Approximate values from a learned model.

Calculations on NiPd2Cu3 (space group P4/mmm) with ML-r²SCAN yield an estimated band gap of 0.00 eV.
Calculations on a TbRu2Ge2(101) slab (space group I4/mmm, #139) with ML-r²SCAN yield a work function of 4.44 eV.
With ML-r²SCAN, we obtain for Ti2HgAg (space group P63/mmc, #194) a resistivity at 300 K of 41.4 μΩ cm.
With ML-r²SCAN, we obtain for a neutral Si vacancy in SrSi2O5 (space group Pnma) (Si-rich) a formation energy of 13.06 eV.
With an ML model of a dielectric-dependent hybrid + spin-orbit coupling, we obtain for the β-Al0.5In0.25Ga1.25O3–β-AlIn0.25Ga0.75O3 heterointerface on β-Al0.25Ga1.75O3(−201) (remark: this method failed a lab check) an electron barrier from the first layer into the second of 0.37 eV.
With ML-HSE06 + spin-orbit coupling, we obtain for the In0.625Ga0.375As–Al0.75Ga0.25As0.25Sb0.75 heterointerface on InAs(001) (remark: this method failed a lab check) a hole barrier from the first layer into the second of -0.08 eV.
With ML-r²SCAN, we obtain for CuSc2Ti8N8 (space group C2, #5) a resistivity at 300 K of 65 μΩ cm.
Calculations on amorphous Si22.3Al12.8Sc4.8O38.5N21.6 with ML-r²SCAN (remark: a learned potential made the glass) yield an estimated gap with tail states of 3.10 eV.
With ML-r²SCAN+rVV10, we obtain for the Pb(001)/YB2(10−11) interface (remark: this method failed a lab check) a work of separation of 1.47 J/m².
With ML-HSE, we obtain for the (100) surface of SnTiF6 (space group Fm-3m) (from the bulk band edges) an ionization potential of 8.03 eV.
With ML-r²SCAN+rVV10, we obtain for tetragonal TaP(103)/zircon-type ZrSiO4(110) (remark: this method failed a lab check) a work of separation of 0.80 J/m².
Calculations on a film of ferroelectric orthorhombic HfO2(100) on tetragonal SnO2(100) with ML-r²SCAN+rVV10 with HSE06 band edges yield a valence offset (film less substrate) of 0.01 eV.
With ML-HSE06 + spin-orbit coupling, we obtain for the Al0.875Ga0.125As–InP heterointerface on InP(001) (remark: this method failed a lab check) a hole barrier from the first layer into the second of 0.15 eV.
Calculations on a single rhodium impurity atom in antimony (space group I41/amd, #141) with ML-r²SCAN yield a heat of solution from its element of -0.47 eV.
With ML-r²SCAN+rVV10, we obtain for PbBi2S4 in bilayer form (remark: this method failed a lab check) a work of separation of 0.280 J/m².
Calculations on a neutral Ru vacancy in Ru (space group Fm-3m) (Ru-rich) with ML-r²SCAN yield a formation energy of 2.55 eV.
Calculations on N on S's site in Cu2CdSnTe3S (space group Cm) with ML-r²SCAN+rVV10 with HSE06 band edges (remark: further charges may be stable) yield a transition level above valence band (0/-1) of 0.01 eV.
Calculations on an ordered Zr0.5Hf0.5O2(10-1) slab (space group P2/c, #13) with ML-r²SCAN yield a surface energy of 1.47 J/m².
With ML-r²SCAN, we obtain for Ba2Ca2Sm2C4O15 (space group C2/c, #15) (temperature: 300) a mean lattice thermal conductivity with one isotope of each element at 300 K by the Boltzmann equation in r2SCAN of 1.30 W/(m K).
With ML-r²SCAN+rVV10, we obtain for Cs2K4Pb6O9 (space group I4/mmm, #139) (remark: without LO-TO splitting) a highest zone-center phonon frequency of 591 cm⁻¹.
Calculations on an Y2Pd5(110) slab (space group Ibam, #72) with ML-r²SCAN yield a work function of 3.85 eV.
Calculations on vacancy-mediated Be self-diffusion in BeSiAs2 (space group Pna21, #33) (ion charge: 2, path: the easiest) with ML-r²SCAN on a learned potential's paths yield a migration barrier of 1.94 eV.
With ML-DD-RSH-CAM with spin-orbit coupling, we obtain for Na2LaAlS4 (space group I-42m, #121) an estimated band gap of 4.01 eV.
With ML-r²SCAN, we obtain for potassium plumbate (space group Cmcm, #63) an electronic permittivity of 3.48.